Learned estimates of DFT results for known or invented materials (not simulated directly):

ML-r2SCAN+rVV10 run on ZnSi5GeAs6 (R-3c, rhombohedral) finished: Poisson ratio = 0.249
ML-r²SCAN run on Ga2Sr3Ge3O12 (Ia-3d, cubic) finished: Poisson ratio = 0.275
ML-r2SCAN+rVV10 run on SrCs4Cl6 (Pmc21, orthorhombic) finished: Poisson ratio = 0.304
ML-r²SCAN run on Zr5Ti6IrPd (Pm) finished: Poisson ratio = 0.341
ML-r²SCAN run on ScPd4Au (Cmmm, orthorhombic) finished: Poisson ratio = 0.346
ML-r²SCAN run on In3Ga2Sc (P4/mmm, tetragonal) finished: Poisson ratio = 0.386
ML-r2SCAN+rVV10 run on InPrCa2Se4 (P2/m, monoclinic) finished: Poisson ratio = 0.256
ML-r²SCAN run on GaNi3 (Pm-3m, cubic) finished: Poisson ratio = 0.303
ML-r²SCAN run on Cu2Co2Al10TaLa3 (P4/n, tetragonal) finished: Poisson ratio = 0.231
ML-r²SCAN run on In4AgCu (I4/mcm, tetragonal) finished: Poisson ratio = 0.347
ML-r²SCAN run on W2CoAl8Ti2Ta (Cm, monoclinic) finished: Poisson ratio = 0.239
ML-r²SCAN run on Sc5Pd6Zn (Immm) finished: Poisson ratio = 0.375
ML-r²SCAN run on AuRh3Sr2Ge4 (R-3m, rhombohedral) finished: Poisson ratio = 0.382
ML-r²SCAN run on Ga3CuBa (I4mm, tetragonal) finished: Poisson ratio = 0.254
ML-r²SCAN run on Al3MgIn4 (I4/mmm, tetragonal) finished: Poisson ratio = 0.407
ML-r2SCAN+rVV10 run on Y3O4 (P21/c, monoclinic) finished: Poisson ratio = 0.285